Estimates from a network trained on simulations for materials that may not exist (not first-principles results)

| Crystal | Space group | Functional | Predicted band gap [eV] |
|---|---|---|---|
| Sc$_5$PaC$_5$ | Cm, #8 | ML-HSE06 hybrid DFT | 0.31 |
| Rb$_3$NiNb$_4$P$_8$O$_{32}$ | P1, #1 | ML-HSE06 hybrid DFT | 1.53 |
| BeNa$_2$Rb$_2$P$_2$ | R$\bar{3}$m, #166 | ML-HSE06 hybrid DFT | 1.80 |
| In$_3$LiP$_2$S$_2$ | P$\bar{4}$m2, #115 | ML-HSE06 hybrid DFT | 1.86 |
| TaNa$_2$Se$_3$ | P$\bar{1}$, #2 | ML-HSE06 hybrid DFT | 1.16 |
| NiMnKCsSb$_4$I$_{16}$ | P$\bar{1}$, #2 | ML-HSE06 hybrid DFT | 1.97 |
| Cu$_2$Fe$_2$Sb$_3$P$_9$ | P$\bar{6}$m2, #187 | ML-HSE06 hybrid DFT | 0.00 |
| SrCaAg2SeS4 | P-3m1 | ML-HSE06 hybrid DFT | 0.86 |
| Ta$_3$CaYGeSi$_8$O$_{28}$ | P1, #1 | ML-HSE06 hybrid DFT | 5.78 |
| Cr$_3$MnP$_6$Te$_2$O$_{24}$ | P1, #1 | ML-HSE06 hybrid DFT | 1.98 |
| V$_2$Mg$_4$O$_9$ | Pcca, #54 | ML-HSE06 hybrid DFT | 4.29 |
| kesterite-type copper manganese tin sulfide | - | ML-HSEsol | 1.46 |